Learned estimates of DFT results for materials that may not exist (not simulated directly)

According to ML-r2SCAN+rVV10 with HSE06 band edges, CoPt(001) on top of BeTe(110) (remark: this method failed a lab check) has a Schottky barrier Φ_n of 1.4 eV.
At the ML-r2SCAN+rVV10 level, a neutral Se vacancy (V_Se) in PtCa₂Se₄ (Ama2, No. 40) (selenium chemical potential at its upper limit) shows an E_form of 1.4 eV.
According to ML-DFT (r2SCAN), Zn2SiAs2Se (I-4m2) has a m_h* of 0.4 mₑ.
According to ML-r2SCAN with HSE06's shift, amorphous germanium aluminum gallium oxide (Al/(Ge+Al+Ga) = 0.26, Ga/(Ge+Al+Ga) = 0.23) (remark: a learned potential made the glass; this method failed a lab check) has a predicted Tauc gap energy E_T of 4.1 eV.
According to ML-r2SCAN+rVV10 with HSE06 band edges, YOF(0001) with a Ba₃MgNb₂O₉(0001) overlayer has a valence band offset (Ba₃MgNb₂O₉ relative to YOF) of 2.0 eV.
According to ML-DFT (r2SCAN), CeSc8Al11Zn (Pmmn) has a shear modulus of 58 GPa.
According to ML-r2SCAN+rVV10, In₂La₄As₅ (Ibam, No. 72) has an unscreened plasma frequency of 2.4 eV.
According to ML-r2SCAN with HSE06's shift, amorphous zirconium aluminum oxide (Al/(Zr+Al) = 0.29) (remark: a learned potential made the glass; this method failed a lab check) has a predicted Tauc gap energy E_T of 5.2 eV.
At the ML-DFT (r2SCAN) level, Sn as a dilute alloying solute in gold (Au) (Fm3̄m, No. 225) shows an enthalpy of dissolution of the solute from its elemental form of 0.1 eV.
At the ML-r2SCAN+rVV10 level, a Na(111)/cubic Nd(111) junction, fit 2 (remark: this method failed a lab check) shows a work of separation per unit area of 0.9 J/m2.
According to ML-DFT (r2SCAN), the Be–Sr exchange defect in Be₃SrSe₄ (P4̄3m, No. 215) (charge: 0) has a formation energy of a pair of neighbouring anti-site defects of 1.9 eV.
According to ML-r2SCAN+rVV10 with HSE06 band edges, the VTe₂/ML WSSe (S side down) junction (remark: this method failed a lab check) has a Schottky barrier Φ_n of 0.8 eV.